Learned estimates of DFT results for known or invented materials

[ML-DFT (r2SCAN)] monazite-type NdVO4, at 300 kelvin: k_L (no isotope scattering) = 2.46 W/mK
[ML-r²SCAN+rVV10] MnTi2S6 [I4/m]: Tr(κ_L)/3 of the isotopically pure material at 300 K (BTE, r2SCAN functional) = 6.3 W/mK
[ML-r²SCAN+U] BaMn(SO4)2 [R-3], at 300 kelvin: k_L (no isotope scattering) = 2.07 W/mK
[ML-r²SCAN+rVV10] FrRb2Sb [Fm-3m], at 300 kelvin: k_L (no isotope scattering) = 0.54 W/mK
[ML-DFT (r2SCAN)] BaMg6Si2As2 [I4/mmm], at 300 kelvin: k_L (no isotope scattering) = 2.91 W/mK
[ML-DFT (r2SCAN)] La3AlO6 [Cmc21]: Tr(κ_L)/3 of the isotopically pure material at 300 K (BTE, r2SCAN functional) = 3.09 W/mK
[ML-r²SCAN+rVV10] BaAl4Se7 [Pc], at 300 kelvin: k_L (no isotope scattering) = 0.54 W/mK
[ML-r²SCAN+U] Co2Ag2MoRu2O11 [P-1], at 300 kelvin: k_L (no isotope scattering) = 1.99 W/mK
[ML-DFT (r2SCAN)] CaGeAsP [Cc], temperature: 300: Tr(κ_L)/3 of the isotopically pure material at 300 K (BTE, r2SCAN functional) = 1.34 W/mK
[ML-DFT (r2SCAN)] Ni3V2O8 [P-1], at 300 kelvin: k_L (no isotope scattering) = 7.4 W/mK
[ML-DFT (r2SCAN)] AgC3ON3 [C2/m], at 300 kelvin: k_L (no isotope scattering) = 1.35 W/mK
[ML-DFT (r2SCAN)] TmAgSeS [Cmm2], at 300 kelvin: k_L (no isotope scattering) = 1.25 W/mK
[ML-r²SCAN+rVV10] BaCu2SnS4 [R-3m]: Tr(κ_L)/3 of the isotopically pure material at 300 K (BTE, r2SCAN functional) = 2.36 W/mK
[ML-r²SCAN+U] NaSmMnAgO4 [C2/m], at 300 kelvin: k_L (no isotope scattering) = 5.4 W/mK
[ML-DFT (r2SCAN)] Ca2HgTe3 [C2/m], temperature: 300: Tr(κ_L)/3 of the isotopically pure material at 300 K (BTE, r2SCAN functional) = 0.66 W/mK
[ML-DFT (r2SCAN)] PdS2 [C2/c], at 300 kelvin: k_L (no isotope scattering) = 21.5 W/mK